Rough figures, taken from calculations and perturbed at random.

Estimated metastable (3+/2+) charge transition level above the VBM for F on O's site next to a vacancy of O in alpha-SnO (P4/nmm) (approximate DFT (r2SCAN)): about 0.37 eV.
What does approximate DFT (r2SCAN) give for the metastable (0/1-) charge transition level above the VBM of yttrium at the hafnium position next to hydrogen at an interstitial site in zircon-type HfSiO4? 5.66 eV.
The value we adopt for the approximate DFT (r2SCAN) metastable (1-/2-) charge transition level above the VBM of calcium at the hafnium position next to copper at an interstitial site in monoclinic HfO2 is about 4.32 eV.
Next is fluorine at the oxygen position next to an indium vacancy in c-In2O3 (remark: the host may rearrange around F_O–v_In(+1)), where approximate DFT (r2SCAN) puts the metastable (1+/0) charge transition level above the VBM at about 1.13 eV.
We report the approximate DFT (r2SCAN) metastable (1+/0) charge transition level above the VBM for nitrogen at the oxygen position next to an oxygen vacancy in argutite (GeO2) as about 2.82 eV.
Property: metastable (1+/0) charge transition level above the VBM; system: selenium at the arsenic position next to silicon at the gallium position in ZB GaAs; approximate hybrid DFT (HSE06) value: 0.99 eV.
For reference, the approximate hybrid DFT (HSE06) metastable (1-/2-) charge transition level above the VBM for aluminum at the hafnium position next to barium at the hafnium position in monoclinic HfO2 (P2_1/c, #14) (remark: the host may rearrange around Al_Hf–Ba_Hf(-1)) is about 1.93 eV.
This section concerns Ti on Hf's site next to a vacancy of Hf in monoclinic HfO2 (P21/c) (remark: the host may rearrange around Ti_Hf–v_Hf(-2); Ti_Hf–v_Hf can rearrange into a lower defect), whose metastable (2-/3-) charge transition level above the VBM in approximate DFT (r2SCAN) is about 1.11 eV.
For carbon at the oxygen position next to titanium at the zirconium position in baddeleyite (ZrO2), the metastable (3+/2+) charge transition level above the VBM expected from approximate hybrid DFT (HSE06) is 2.6 eV.
Note that the approximate hybrid DFT (HSE06) metastable (0/1-) charge transition level above the VBM for the oxygen self-interstitial next to the oxygen self-interstitial in o-HfO2 (Pca2_1, #29) is 3.1 eV.
Applied to oxygen at the phosphorus position next to a phosphorus-on-indium antisite defect in zinc-blende InP (F-43m, #216), approximate hybrid DFT (HSE06) gives the metastable (3+/2+) charge transition level above the VBM as 0.88 eV.
Our approximate hybrid DFT (HSE06) estimate of the metastable (1+/0) charge transition level above the VBM for copper at the zinc position next to nitrogen at the oxygen position in wurtzite ZnO is 0.4 eV.
With exchange and correlation described by approximate hybrid DFT (HSE06), the metastable (4+/3+) charge transition level above the VBM for C on O's site next to Ti on Hf's site in monoclinic HfO2 (P21/c) is about 2.23 eV.
If approximate DFT (r2SCAN) is used for N on O's site next to a vacancy of O in anatase TiO2 (I41/amd) (remark: N_O–v_O(+7) may not be converged; a level of N_O–v_O may be missing), the resulting metastable (7+/6+) charge transition level above the VBM is about 1.37 eV.
The approximate hybrid DFT (HSE06) number for the metastable (2+/1+) charge transition level above the VBM of lithium at the zinc position next to nitrogen at the oxygen position in InGaZnO4 (P2/m, #10, compositionally ordered alloy) is 1.30 eV.
In approximate hybrid DFT (HSE06), the metastable (3+/2+) charge transition level above the VBM associated with carbon at the oxygen position next to gallium at the silicon position in quartz (SiO2) (P3_221, #154) (remark: C_O–Ga_Si(+3) can rearrange into a lower defect; C_O–Ga_Si(+3) may not be converged; C_O–Ga_Si can rearrange into a lower defect; the host may rearrange around C_O–Ga_Si(+3)) is about 2.07 eV.
At the approximate hybrid DFT (HSE06) level, the metastable (1+/0) charge transition level above the VBM for beryllium at the gallium position next to a nitrogen vacancy in wurtzite GaN (P6_3mc, #186) is about 0.78 eV.
Property: metastable (4+/3+) charge transition level above the VBM; system: Mg on Hf's site next to N on O's site in HfO2 (Pca21); approximate DFT (r2SCAN) value: about -0.8 eV.
